Surrogate-model predictions

Within ML-estimated r2SCAN+rVV10, a cubic ZrRu(100)/hexagonal Nb2AlC(10-10) junction is found to have an interfacial work of separation of 3.07 J/m^2. Within ML-estimated r2SCAN+rVV10, a hexagonal Pd2Si(0001)/cubic K2SiF6(111) junction (remark: this method failed a lab check: work of separation) is found to have an interfacial work of separation of 0.3 J/m^2. a hexagonal YB2(10-11)/cubic CsH(100) junction was studied in ML-estimated r2SCAN+rVV10 (remark: this method failed a lab check: work of separation), where its interfacial work of separation equals 0.75 J/m^2. Within ML-estimated r2SCAN+rVV10, a CsCl-type SmRh(111)/rhombohedral RbTbSe2(0001) junction (remark: this method failed a lab check: work of separation) is found to have an interfacial work of separation of 0.56 J/m^2. Within ML-estimated r2SCAN+rVV10, a tetragonal Ir3Si(001)/tetragonal Y2BiO2(101) junction is found to have an interfacial work of separation of 2.27 J/m^2. a hexagonal WC(10-10)/hexagonal AuSn(10-11) junction was studied in ML-estimated r2SCAN+rVV10, where its interfacial work of separation equals 2.18 J/m^2. a L12 HfIr3(111)/MAX-phase V2GaC(0001) junction was studied in ML-estimated r2SCAN+rVV10, where its interfacial work of separation equals 6.56 J/m^2. a fcc Pt(100)/tetragonal MgAs4(101) junction was studied in ML-estimated r2SCAN+rVV10 (remark: this method failed a lab check: work of separation), where its interfacial work of separation equals 2.74 J/m^2. Within ML-estimated r2SCAN+rVV10, a tetragonal CuAl2(110)/hexagonal ZrB2(10-11) junction is found to have an interfacial work of separation of 2.68 J/m^2. Within ML-estimated r2SCAN+rVV10, a delafossite PtCoO2(01-12)/orthorhombic SrN6(113) junction (remark: this method failed a lab check: work of separation) is found to have an interfacial work of separation of 0.82 J/m^2. an orthorhombic PtSi(100)/antifluorite Rh2P(110) junction was studied in ML-estimated r2SCAN+rVV10, where its interfacial work of separation equals 2.85 J/m^2. Within ML-estimated r2SCAN+rVV10, Pm-3m RuAl(110) on Immm Na2PtO2(011) (remark: this method failed a lab check: work of separation) is found to have an interfacial work of separation of 0.81 J/m^2. Within ML-estimated r2SCAN+rVV10, an α-Al(111)/cubic RhSi(100) junction is found to have an interfacial work of separation of 2.45 J/m^2. Within ML-estimated r2SCAN+rVV10, the Pt(111)/Li2CO3(001) interface (remark: this method failed a lab check: a work of adhesion's change between two substrates) is found to have an interfacial work of separation of 0.55 J/m^2. Y(0001) on BeAl2O4(101) (olivine structure) was studied in ML-estimated r2SCAN+rVV10 (remark: this method failed a lab check: a work of adhesion's change between two substrates), where its interfacial work of separation equals 2.16 J/m^2. Within ML-estimated r2SCAN+rVV10, a cubic ScS(100)/cubic LaZn(100) junction is found to have an interfacial work of separation of 1.6 J/m^2.